Estimates, from a fitted model

Columns: ML-estimated formation enthalpy [eV per atom]; ML-estimated melting point [K]; ML-estimated volume per atom [Å³/atom]; ML-estimated thermal conductivity [W/(m K)]
Tb2BrCN3: -1.49 1716 17.6 3.82
BaTlNi5: -0.10 1256 16.1 11.4
LaAg2: -0.27 1154 24 21.6
CaGa4: -0.36 889 20 25.4
Co2NiIn: -0.04 1317 13.0 41.0
Ta0.022Ti0.7696Al1.016Cr0.1924 (P4/mmm): -0.36 1740 15.7 17.0
TmAgF4: -3.26 1122 13.7 1.40
Nd5Sc24: -0.11 1504 26 10.8
MgSi2I10: -0.59 456 41 0.60
Sn2WSe4: -0.41 1049 25 1.12
NbCl3: -1.51 818 23 2.55
Mn2Ru3S8: -0.72 1407 16.3 4.65
Rb2Se2: -1.09 883 40 0.84
Zn2Fe2GeMo2O12: -1.84 1310 12.4 1.89
Yb6Ag9S14: -1.17 1396 21 0.89
RhFSe: -1.07 1186 16.2 6.7
Li0.05Ag0.95NiO2.058: -0.83 1349 11.3 13.7
Na9Ga3HgF20: -2.85 925 12.7 1.52
Pd51Hf14: -0.78 2031 15.4 46.1
Er3HgO3F5: -3.60 1595 13.1 1.58
Ba7H12I2: -0.89 1161 21 1.68
CsLiPdBr4: -1.35 673 34 0.78
CaNiF4: -3.20 1473 12.4 3.49
EuSn3F11: -2.90 772 16.5 1.09